Estimates, from a fitted model

For each compound: ML-estimated volume per atom [Å³]; ML-estimated highest phonon frequency [THz]
IrLi4O6Ru: 8.96 20.5
Cmcm Te5Ti: 30.8 7.89
Na2H6Pt0.25Mo0.75O6: 10.04 81.9
zinc hexafluorogermanate: 12.07 19.9
ErLi3Si: 18.22 12.8
CuRu2Sn: 14.61 7.20
C3H6P4O3: 12.37 88.9
Na2Ca2B10H2O19: 10.39 62.1
S11SrTa4: 21.8 13.0
Zn2H18C3I7N9: 16.58 98.9
Cd5Pd10Si16: 16.45 12.1
Ir12N12Na2O17S8: 13.68 31.6
GdNb4Sb8: 23.0 7.34
CrI4LiO12: 14.12 26.0
CsGa4Se8Tb: 27.6 9.18
CuK2OS2: 23.0 22.4
CeClH2O8Sr4: 15.12 46.9
Cs3Tb2Cl9: 32.4 8.37
As3F8: 16.27 20.5
PdO1.6Se0.4: 13.62 22.9
Ga2Bi4Pb4O13: 16.53 20.5
HgWS4: 23.3 14.4
LaNiAs3: 20.0 7.57
InP0.85Sb0.15: 26.6 9.69
CuK3O3: 18.82 19.5
C3Cl3Cs4CuN2: 28.5 50.5
Mn3O14Re2RuSr: 12.80 26.9
Br4H3MnN2O3P8: 20.7 58.4
O9Si3Tl2: 13.17 32.1
C2NiO10V2: 11.85 47.2
Br6Cu4O: 23.4 17.3
Ba6Li2Nb2V2O17: 14.67 26.0